These calculated values have been blurred a little, so none is exact

approximate HSE06 gives tantalum replacing a hafnium atom paired with zirconium in place of one hafnium atom in monoclinic HfO2 (P21/c) a transition level above valence band (+1/0) of 4.56 eV.
approximate HSE06 gives the +2 state of Zn_int in zinc-blende CdTe a hopping barrier for long-range diffusion (in all three dimensions) of 0.57 eV.
approximate HSE06 gives the Ge_La-H_i complex in A-La2O3 (remark: the host may rearrange around Ge_La–H_i(-2); some electrons of Ge_La–H_i(-3) may be the host's own; the host may rearrange around Ge_La–H_i(-3)) a -2/-3 charge-state transition energy above the VBM of 5.48 eV.
approximate HSE06 predicts that C on O's site next to Sr on Zr's site in monoclinic ZrO2 (remark: C_O–Sr_Zr(+4) is lower with its parts further apart; the host may rearrange around C_O–Sr_Zr(+4); C_O–Sr_Zr(+4) may not be converged; C_O(+6) may not be converged) has an energy gain upon C_O(+6) + Sr_Zr(-2) → C_O–Sr_Zr(+4) of 2.79 eV.
approximate HSE06 gives S in place of one C atom beside substitutional P on the C sublattice in 4H-SiC (P63mc) (remark: at or just beyond a band edge in HSE06) a ε(0/-1) measured down from the conduction band edge of -0.24 eV.
approximate HSE06 gives the nearest-neighbour configuration of Zn at a site normally held by Ga and Zn at a site normally held by Ga in zinc-blende GaP (F-43m) a -1/-2 ionization level above the VBM of 0.33 eV.
approximate HSE06 predicts that the 1NN complex of Mn at a site normally held by Ga with O at a site normally held by N in wurtzite GaN has a binding energy (positive if they attract) (between neutral defects) of 2.68 eV.
approximate HSE06 gives a vacant As site beside In on the Ga site in ZB GaAs (remark: v_As can rearrange into a lower defect) a binding energy (positive if they attract) (between neutral defects) of 0.47 eV.
approximate r2SCAN gives B_i in Al (Fm-3m) (fcc) a long-range migration barrier (in all three dimensions) of 1.11 eV.
approximate HSE06 gives a complex of Be occupying one Al site and Ti substituting for Al at nearest-neighbour separation in wurtzite AlN a complex binding energy for total charge 0 of 1.21 eV.
approximate HSE06 predicts that the nearest-neighbour configuration of N at a site normally held by Si and S at a site normally held by Si in silicon has a binding energy (Fermi level at the conduction band's bottom) of 2.33 eV.
approximate r2SCAN gives Zn interstitial carrying total charge 0 in Si3N4 (P63/m) (β-phase) a migration barrier (along [0 0 1]) of 0.54 eV.
approximate HSE06 predicts that the first-neighbour pair formed by La at a site normally held by Zr and a single O vacancy in HfZrO4 (Pc) (an ordered alloy) has a 0/-1 level below the conduction band minimum of 1.48 eV.
approximate HSE06 gives the Ti_Hf substitutional defect immediately neighbouring La at a site normally held by Hf in HfSiO4 (I41/amd) a pair binding energy at total charge +2 of 0.97 eV.
approximate HSE06 gives an In atom occupying a Ge site next to interstitial F in diamond-cubic Ge (Fd-3m) a binding energy (positive if they attract) (In_Ge(-1) + F_i(+1) → In_Ge–F_i(0)) of 0.25 eV.
approximate HSE06 gives N substituting for O and Al occupying one Ge site side by side in rutile GeO2 an energy released by the reaction Al_Ge(-1) + N_O(0) → Al_Ge–N_O(-1) of 0 eV.
approximate HSE06 predicts that a complex of the V_Be defect and a vacancy left by a missing Be atom at nearest-neighbour separation in wurtzite BeO (P63mc) (remark: v_Be–v_Be(+2) can rearrange into a lower defect; v_Be–v_Be(+1) can rearrange into a lower defect; the host may rearrange around v_Be–v_Be(+1); v_Be–v_Be can rearrange into a lower defect) has a ε(+2/+1) above the valence band maximum of -0.01 eV.
approximate r2SCAN gives diffusing Ar interstitials [0] in ZnO (P63mc) (wurtzite) a hopping barrier for long-range diffusion (within the (0 0 1) plane) of 0.93 eV.
approximate HSE06 predicts that Al on the Si sublattice immediately neighbouring N at a site normally held by O in zircon-type ZrSiO4 (remark: Al_Si–N_O(+4) has rearranged away from the named sites) has a CBM-referenced depth of ε(+4/+3) of 5.14 eV.
approximate HSE06 gives one Hf atom in place of a host Al atom in the first coordination shell of the Hf-on-Al substitution in theta-Al2O3 a neutral-state association energy of 0.72 eV.
approximate HSE06 gives Mg on Sc's site next to a vacancy of O in bixbyite Sc2O3 (remark: at or just beyond a band edge in HSE06) a -1/-2 level relative to the VBM of 5.8 eV.
approximate HSE06 gives Li on the Mg sublattice and the N_O substitutional defect side by side in MgO (Fm-3m) a binding energy (positive if they attract) (between neutral defects) of 1.29 eV.
approximate HSE06 gives C on Si's site next to a vacancy of Si in zinc-blende SiGe (an ordered alloy) (remark: C_Si–v_Si(0) can rearrange into a lower defect; C_Si–v_Si can rearrange into a lower defect; C_Si(0) can rearrange into a lower defect) a complex binding energy for total charge 0 of 0.05 eV.
approximate HSE06 predicts that the Ag_Zn-Cl_S pair in zinc-blende ZnS has a location of ε(+1/0) above the valence band edge of 0.02 eV.